Estimates from a network trained on simulations for known or invented materials

We ran ML-HSE06 with spin–orbit coupling on In0.1875Al0.8125As0.0625P0.9375/AlP0.375As0.625, pseudomorphic on GaAs(001) (remark: this method failed a lab check) and found that its electron barrier from the first layer into the second is 0.07 eV.
We ran ML-HSE06 with spin–orbit coupling on Zn0.125Mg0.875S0.875Te0.125/Ge0.40625Si0.59375, pseudomorphic on Si0.5Ge0.5(001) (remark: this method failed a lab check) and found that its electron barrier from the first layer into the second is -0.43 eV.
When Ge0.21875Si0.78125/ZnSe, pseudomorphic on Ge(110) is calculated with ML-HSE06 with spin–orbit coupling (remark: this method failed a lab check), the electron barrier from the first layer into the second is 0.25 eV.
We ran ML-HSE06 with spin–orbit coupling on In0.5Ga0.5P0.875Sb0.125/Zn0.125Cd0.875S0.25Se0.75, pseudomorphic on Zn0.25Mg0.75Se(110) (remark: this method failed a lab check) and found that its electron barrier from the first layer into the second is -0.26 eV.
When GaP0.4375As0.5625/InP, pseudomorphic on GaAs(110) is calculated with ML-HSE06 with spin–orbit coupling (remark: this method failed a lab check), the electron barrier from the first layer into the second is -0.26 eV.
When In0.125Ga0.875As/Al0.5Ga0.5As0.8125Sb0.1875 on In0.0625Al0.9375P(001) is calculated with ML-HSE06 with spin–orbit coupling (remark: this method failed a lab check), the electron barrier from the first layer into the second is 0.03 eV.
When Mg0.125Cd0.875Te/Mg0.9375Hg0.0625Te, pseudomorphic on CdSe0.6875Te0.3125(110) is calculated with ML-HSE06 with spin–orbit coupling (remark: this method failed a lab check), the electron barrier from the first layer into the second is 0.68 eV.
When In0.5Al0.0625Ga0.4375As/Zn0.4375Cd0.5625S0.6875Te0.3125, pseudomorphic on InP(001) is calculated with ML-HSE06 with spin–orbit coupling (remark: this method failed a lab check), the electron barrier from the first layer into the second is 0.27 eV.
We ran ML-HSE06 with spin–orbit coupling on In0.4375Ga0.5625As0.875P0.125/GaAs, pseudomorphic on GaP(001) (remark: this method failed a lab check) and found that its electron barrier from the first layer into the second is 0.36 eV.
We ran ML-HSE06 with spin–orbit coupling on InSb0.1875P0.8125/In0.25Al0.5625Ga0.1875As0.25Sb0.75, pseudomorphic on InAs(110) (remark: this method failed a lab check) and found that its electron barrier from the first layer into the second is 0.88 eV.
We ran ML-HSE06 with spin–orbit coupling on Ga0.9375In0.0625Sb/ZnTe, pseudomorphic on InP(001) (remark: this method failed a lab check) and found that its electron barrier from the first layer into the second is 0.54 eV.
We ran ML-HSE06 with spin–orbit coupling on In0.5Ga0.5As0.875P0.125/MgSe0.9375S0.0625, pseudomorphic on InP(001) (remark: this method failed a lab check) and found that its electron barrier from the first layer into the second is 0.97 eV.
When GaSb0.4375As0.5625/GaAs, pseudomorphic on GaAs(110) is calculated with ML-HSE06 with spin–orbit coupling (remark: this method failed a lab check), the electron barrier from the first layer into the second is -0.05 eV.
When In0.6875Al0.1875Ga0.125As/AlAs on InP(001) is calculated with ML-HSE06 with spin–orbit coupling (remark: this method failed a lab check), the electron barrier from the first layer into the second is 0.51 eV.
When In0.1875Al0.125Ga0.6875As/In0.5625Al0.1875Ga0.25As0.8125P0.1875, pseudomorphic on GaAs(001) is calculated with ML-HSE06 with spin–orbit coupling (remark: this method failed a lab check), the electron barrier from the first layer into the second is -0.09 eV.
When GaAs/In0.4375Al0.5Ga0.0625As, pseudomorphic on In0.625Al0.375As(001) is calculated with ML-HSE06 with spin–orbit coupling (remark: this method failed a lab check), the electron barrier from the first layer into the second is 0.30 eV.
When In0.3125Al0.6875P/Al0.75Ga0.25As0.6875Sb0.3125 on InP(001) is calculated with ML-HSE06 with spin–orbit coupling (remark: this method failed a lab check), the electron barrier from the first layer into the second is 0.42 eV.
When In0.125Al0.375Ga0.5N/In0.0625Ga0.9375N on ZnO(0001) is calculated with ML-HSE06 with spin–orbit coupling (remark: this method failed a lab check), the electron barrier from the first layer into the second is -0.24 eV.
When Al0.25Ga0.75As0.75P0.25/In0.6875Ga0.3125As0.1875P0.8125, pseudomorphic on GaAs(001) is calculated with ML-HSE06 with spin–orbit coupling (remark: this method failed a lab check), the electron barrier from the first layer into the second is -0.42 eV.
We ran ML-HSE06 with spin–orbit coupling on Ga0.1875Al0.8125N/In0.3125Al0.4375Ga0.25N, pseudomorphic on ZnO(0001) (remark: this method failed a lab check) and found that its electron barrier from the first layer into the second is -1.28 eV.
When GaSb0.875As0.125/Al0.9375In0.0625As, pseudomorphic on In0.875Al0.125As(001) is calculated with ML-HSE06 with spin–orbit coupling (remark: this method failed a lab check), the electron barrier from the first layer into the second is -0.01 eV.
When Ga0.375In0.625As/Cd0.9375Mg0.0625S0.875Te0.125, pseudomorphic on CdS0.75Te0.25(110) is calculated with ML-HSE06 with spin–orbit coupling (remark: this method failed a lab check), the electron barrier from the first layer into the second is 0.34 eV.
When In0.4375Al0.5625As0.625P0.375/AlAs on In0.8125Ga0.1875P(110) is calculated with ML-HSE06 with spin–orbit coupling (remark: this method failed a lab check), the electron barrier from the first layer into the second is -0.03 eV.
When GaN/In0.125Al0.375Ga0.5N on AlN(0001) is calculated with ML-HSE06 with spin–orbit coupling (remark: this method failed a lab check), the electron barrier from the first layer into the second is -0.02 eV.